Predictions of a model fitted to DFT for known or invented materials (not calculations)

We ran ML-r2SCAN+SOC on MgSc4ZnTe8 in Imm2, #44 and found that its r²SCAN energy gap with spin-orbit interaction is 0.43 eV.

When ReTeSeCl4 in I-4, #82 is calculated with ML-r2SCAN+SOC, the r²SCAN energy gap with spin-orbit interaction is 2.23 eV.

We ran ML-r2SCAN+SOC on PrV3O9 in C222_1, #20 (remark: 4f levels left out) and found that its r²SCAN energy gap with spin-orbit interaction is 3.07 eV.

When Gd2Mg3AlGa3O12 in Imma, #74 is calculated with ML-r2SCAN+SOC, the r²SCAN energy gap with spin-orbit interaction is 3.83 eV.

When Na6Sn2S7 in C2/c, #15 is calculated with ML-r2SCAN+SOC, the r²SCAN energy gap with spin-orbit interaction is 2.61 eV.

We ran ML-r2SCAN+SOC on SrGa4Se7 in Pc and found that its r²SCAN energy gap with spin-orbit interaction is 2.16 eV.

We ran ML-r2SCAN+SOC on Ba3GaAs3 in Pnma, #62 and found that its r²SCAN energy gap with spin-orbit interaction is 0.72 eV.

When BiMg2AcO6 in R3, #146 is calculated with ML-r2SCAN+SOC, the r²SCAN energy gap with spin-orbit interaction is 2.15 eV.

When Cs4V2O7 in C2/m, #12 is calculated with ML-r2SCAN+SOC, the r²SCAN energy gap with spin-orbit interaction is 3.93 eV.

When LiGaW2O8 in P-1, #2 is calculated with ML-r2SCAN+SOC, the r²SCAN energy gap with spin-orbit interaction is 3.63 eV.

We ran ML-r2SCAN+SOC on NdSbO3 in Pbcm, #57 (remark: 4f levels left out) and found that its r²SCAN energy gap with spin-orbit interaction is 3.15 eV.

When Cs2CaZnAg2Br8 in Cm, #8 is calculated with ML-r2SCAN+SOC, the r²SCAN energy gap with spin-orbit interaction is 2.84 eV.

When B14H12O2 in P-1, #2 is calculated with ML-r2SCAN+SOC, the r²SCAN energy gap with spin-orbit interaction is 4.59 eV.

When Bi2ZnO4 in P4_2/mbc, #135 is calculated with ML-r2SCAN+SOC, the r²SCAN energy gap with spin-orbit interaction is 2.56 eV.

We ran ML-r2SCAN+SOC on Cs3Bi2Br9 in P-3m1 and found that its r²SCAN energy gap with spin-orbit interaction is 1.97 eV.

When LiC2N3 in Immm, #71 is calculated with ML-r2SCAN+SOC, the r²SCAN energy gap with spin-orbit interaction is 3.93 eV.

We ran ML-r2SCAN+SOC on Na3Al2As3 in Cmcm, #63 and found that its r²SCAN energy gap with spin-orbit interaction is 1.66 eV.

When Ca3AlCNCl2 in Pnma is calculated with ML-r2SCAN+SOC, the r²SCAN energy gap with spin-orbit interaction is 2.03 eV.

We ran ML-r2SCAN+SOC on K2CaP4O12 in P4/nbm, #125 and found that its r²SCAN energy gap with spin-orbit interaction is 6.14 eV.

When Sr4BiScTi4O15 in Cmmm, #65 is calculated with ML-r2SCAN+SOC, the r²SCAN energy gap with spin-orbit interaction is 2.13 eV.

We ran ML-r2SCAN+SOC on Ru(SeO3)2 in P21/c and found that its r²SCAN energy gap with spin-orbit interaction is 0.65 eV.

When Rb3K(SeO4)2 in P-3m1, #164 is calculated with ML-r2SCAN+SOC, the r²SCAN energy gap with spin-orbit interaction is 4.74 eV.

When Li3Rb4NaF8 in P212121 is calculated with ML-r2SCAN+SOC, the r²SCAN energy gap with spin-orbit interaction is 7.11 eV.

When C20H20I2N8 in P-1, #2 is calculated with ML-r2SCAN+SOC, the r²SCAN energy gap with spin-orbit interaction is 2.71 eV.

We ran ML-r2SCAN+SOC on C30H36B2S4 in P-1, #2 and found that its r²SCAN energy gap with spin-orbit interaction is 1.18 eV.

We ran ML-r2SCAN+SOC on Sr2CuO2Br in Fmmm, #69 and found that its r²SCAN energy gap with spin-orbit interaction is 2.68 eV.

When SrAc2MoO6 in P2_1/c, #14 is calculated with ML-r2SCAN+SOC, the r²SCAN energy gap with spin-orbit interaction is 0.91 eV.

When H11C8BrN2O9 in Pm, #6 is calculated with ML-r2SCAN+SOC, the r²SCAN energy gap with spin-orbit interaction is 2.75 eV.

We ran ML-r2SCAN+SOC on Tl2BrCl in P4/mmm, #123 and found that its r²SCAN energy gap with spin-orbit interaction is 2.01 eV.

We ran ML-r2SCAN+SOC on Ga2(CN2)3 in R-3c and found that its r²SCAN energy gap with spin-orbit interaction is 2.46 eV.

We ran ML-r2SCAN+SOC on Rb2LiRh3F12 in R-3m, #166 and found that its r²SCAN energy gap with spin-orbit interaction is 1.55 eV.

When Mo2As3XeF15 in C2/c is calculated with ML-r2SCAN+SOC, the r²SCAN energy gap with spin-orbit interaction is 1.98 eV.